Approximate values: calculated results with some random noise added.

At the approximate HSE06 level, the E_mig along [0 0 1] for W migration by the interstitial mechanism in GeO2 (P42/mnm, rutile, charge +6) (remark: r2SCAN's barrier changed by -0.87 eV from the smaller supercell to the larger, so it may not be converged in the cell's size; In r2SCAN a form with the displaced host atom further from the guest, or the host further rearranged, lies up to 0.9 eV below the lowest compact form) is about 2.10 eV.
For Pt hopping between interstitial positions in ordered ferroelectric Hf0.5Zr0.5O2 (doubly positive), the approximate r²SCAN E_mig along [1 0 0] is 2.30 eV.
Note that the approximate HSE06 E_mig along [0 0 1] for Sb migration by the interstitial mechanism in Si3N4 (P63/m, β-phase, charge -1) is about 0.4 eV.
The approximate r²SCAN value of the migration barrier for 3D diffusion for N hopping between interstitial positions in α-quartz GeO2 (singly negative) is 1.22 eV.
With approximate HSE06, the migration barrier for 3D diffusion for Zn hopping between interstitial positions in zinc-blende GaP (doubly positive) is 0.58 eV.
With exchange and correlation described by approximate r²SCAN, the E_mig along [0 0 1] for Zn migration by the interstitial mechanism in TiO2 (P42/mnm, rutile, charge +2) is 0.14 eV.
In the case of P hopping between interstitial positions in rhombohedral LaAlO3 (singly negative) (remark: r2SCAN's barrier changed by -0.32 eV from the smaller supercell to the larger, so it may not be converged in the cell's size), the migration barrier for 3D diffusion from approximate r²SCAN is 1.38 eV.
Turning to Cl hopping between interstitial positions in ordered zinc-blende In0.5Ga0.5As (singly positive), the approximate r²SCAN energy barrier for migration within the (0 0 1) plane amounts to 1.0 eV.
We consider P migration by the interstitial mechanism in ZrSiO4 (I41/amd, zircon-type, charge -1), for which the approximate r²SCAN E_mig along [0 0 1] is about 0.75 eV.
Property: E_mig along [0 1 0]; system: Ga-vacancy-assisted migration of Ga-site Sn in β-Ga2O3 (doubly negative) (remark: r2SCAN's barrier changed by -0.33 eV from the smaller supercell to the larger, so it may not be converged in the cell's size); approximate r²SCAN value: about 2.75 eV.
Result for As migration by the vacancy mechanism in ZnTe (F-43m, zinc-blende, on Te's site, paired with a vacancy of Te, charge +1), approximate HSE06 level, migration barrier for 3D diffusion: about 2.12 eV.
In approximate r²SCAN, the energy barrier for migration within the (0 0 1) plane associated with Be-vacancy-assisted migration of Be-site Li in wurtzite BeO (triply negative) (remark: The guest and the vacancy have formal charges of one sign, so they may repel, and be kept together only by the definition) is 1.68 eV.
The short answer is that the approximate HSE06 migration barrier for 3D diffusion for Sb migration by the vacancy mechanism in SiC (F-43m, 3C, on Si's site, paired with a vacancy of Si, charge 0, unpaired electrons: 1) is about 4.97 eV.
In the case of Cd-vacancy-assisted migration of Cd-site Sc in zinc-blende CdTe (singly negative), the migration barrier for 3D diffusion from approximate r²SCAN is 0.78 eV.
For a system consisting of In hopping between interstitial positions in rhombohedral LiTaO3 (triply positive), the approximate r²SCAN energy barrier for migration within the (0 0 1) plane is 3.60 eV.
If you need the migration barrier for 3D diffusion for As-vacancy-assisted migration of As-site S in zinc-blende AlAs (doubly positive) (remark: The guest and the vacancy have formal charges of one sign, so they may repel, and be kept together only by the definition), approximate HSE06 gives about 1.9 eV.
Based on approximate r²SCAN, the migration barrier for 3D diffusion for Mg-vacancy-assisted migration of Mg-site Ca in rock-salt MgO (doubly negative) is estimated at about 2.1 eV.
What does approximate r²SCAN give for the migration barrier for 3D diffusion of Be hopping between interstitial positions in garnet Y3Al5O12 (doubly positive)? about 0.8 eV.
